(110) orthorhombic C₆H₉NO₃ surface in Pca2₁ / ML-RPBE / adsorption energy of N by RPBE: 2.49 eV
GaIn2As3 in Cc, (010) surface, from the bulk band edges / ML-HSE06 / ionization energy: 5.22 eV
Ac(110) [Fm-3m] on a CdSe(110) [F-43m] substrate / ML-r2SCAN+rVV10 with HSE06 band edges (remark: this method failed a lab check) / electron barrier: -0.25 eV
Ni5Bi2Pd5 in P-1 / ML-r²SCAN / formation energy: -0.01 eV/atom
Li2ZnSnTe4 in I-4 / ML-HSE06 / predicted band gap: 1.79 eV
monoclinic LuYO₂(O₂) in P2₁/m / ML-HSE06 / predicted band gap: 5.77 eV
amorphous As23Sb11Ge14Te36S16 / ML-HSE06 (remark: a learned potential made the glass) / predicted gap without tail states: 1.55 eV
a-Si₀.₅₇Al₀.₃₅Zr₀.₀₈O₀.₇₃N₀.₇₃ / ML-r²SCAN (remark: a learned potential made the glass) / static dielectric constant: 9.0